# Predictions of a model fitted to DFT for real and hypothetical materials (not first-principles results)

Within ML-r2SCAN, a neutral vacancy on the sulfur sublattice in ZnMgGeS4 (I-4, #82) (S-rich chemical potentials) is found to have a formation energy of 2.35 eV. Within ML-HSE06 with spin–orbit coupling, the interface of In0.125Ga0.875As0.8125P0.1875 with Ge, coherently strained to (001)-oriented GaAs (remark: this method failed a lab check) is found to have a valence-band offset (first layer minus the second layer) of -0.60 eV. A single Zn ↔ Pd site swap in Zn3PdSr2 (P6/mmm, #191) (charge: 0) was studied in ML-r2SCAN, where its E_f (close antisite pair) equals 0.27 eV. Within ML-r²SCAN+rVV10, glassy Al29.7Si7.3Hf6O28.5N28.5 (remark: a learned potential made the glass) is found to have an E of 185 GPa.